# Machine-learning estimates for materials that may not exist (not calculations)

K$_{6}$Te$_{2}$Se (space group Immm, #71) / ML-r2SCAN + spin-orbit coupling / valence spin splitting coefficient α: 0.000 eV Å
C$_{12}$H$_{8}$BrF$_{3}$As$_{2}$S$_{3}$ (space group P$\bar{1}$, #2) / ML-r2SCAN + spin-orbit coupling / valence spin splitting coefficient α: 0.000 eV Å
C$_{20}$H$_{20}$Cl$_{2}$N$_{2}$Be$_{4}$ (space group P$\bar{1}$, #2) / ML-r2SCAN + spin-orbit coupling / valence spin splitting coefficient α: 0.000 eV Å
Bi3SbS6 (space group P21/m) / ML-r2SCAN + spin-orbit coupling / valence spin splitting coefficient α: 0.000 eV Å
NaLiBi2W4O16 (space group Pm) / ML-r2SCAN + spin-orbit coupling / valence spin splitting coefficient α: 0.076 eV Å
C$_{13}$H$_{8}$F$_{2}$O (space group C2/c, #15) / ML-r2SCAN + spin-orbit coupling / valence spin splitting coefficient α: 0.000 eV Å
Mo$_{2}$Tl$_{3}$NaO$_{8}$ (space group P$\bar{3}$m1, #164) / ML-r2SCAN + spin-orbit coupling / valence spin splitting coefficient α: 0.000 eV Å
tellurium trioxide (TeO$_{3}$) (space group Im$\bar{3}$, #204) / ML-r2SCAN + spin-orbit coupling / valence spin splitting coefficient α: 0.000 eV Å
thallium cadmium fluoride (TlCdF$_{3}$) (space group Pnma, #62) / ML-r2SCAN + spin-orbit coupling / valence spin splitting coefficient α: 0.000 eV Å
Ba3GaBiO6 (space group R-3c) / ML-r2SCAN + spin-orbit coupling / valence spin splitting coefficient α: 0.000 eV Å
LaSrF$_{5}$ (space group P4/mmm, #123) / ML-r2SCAN + spin-orbit coupling / valence spin splitting coefficient α: 0.000 eV Å
C$_{10}$H$_{6}$Sb$_{2}$ (space group P$\bar{1}$, #2) / ML-r2SCAN + spin-orbit coupling / valence spin splitting coefficient α: 0.000 eV Å
Rb2NaPaSe4 (space group P2/m) / ML-r2SCAN + spin-orbit coupling / valence spin splitting coefficient α: 0.000 eV Å
CdMg$_{2}$As$_{2}$ (space group Cmcm, #63) / ML-r2SCAN + spin-orbit coupling / valence spin splitting coefficient α: 0.000 eV Å
RbRe6Te8Cl3 (space group P-1) / ML-r2SCAN + spin-orbit coupling / valence spin splitting coefficient α: 0.000 eV Å
Cs2PoCl6 (space group Fm-3m) / ML-r2SCAN + spin-orbit coupling / valence spin splitting coefficient α: 0.000 eV Å
RaLaF5 (space group C2/c) / ML-r2SCAN + spin-orbit coupling / valence spin splitting coefficient α: 0.000 eV Å
MoWBi$_{4}$O$_{12}$ (space group P2$_{1}$, #4) / ML-r2SCAN + spin-orbit coupling / valence spin splitting coefficient α: 0.097 eV Å
C12H20AuN3Se (space group P-1) / ML-r2SCAN + spin-orbit coupling / valence spin splitting coefficient α: 0.000 eV Å
Mn$_{6}$Mg$_{3}$Sr$_{12}$GeO$_{25}$ (space group C2/c, #15) / ML-r2SCAN + spin-orbit coupling / valence spin splitting coefficient α: 0.000 eV Å
KZn3Pd(AsO4)3 (space group C2/c) / ML-r2SCAN + spin-orbit coupling / valence spin splitting coefficient α: 0.000 eV Å
TaLiNa$_{2}$Se$_{4}$ (space group P$\bar{4}$2m, #111) / ML-r2SCAN + spin-orbit coupling / valence spin splitting coefficient α: 0.092 eV Å
AlP$_{2}$O$_{6}$F (space group C2/c, #15) / ML-r2SCAN + spin-orbit coupling / valence spin splitting coefficient α: 0.000 eV Å
Be$_{30}$H$_{22}$N$_{2}$Se$_{6}$ (space group P$\bar{1}$, #2) / ML-r2SCAN + spin-orbit coupling / valence spin splitting coefficient α: 0.000 eV Å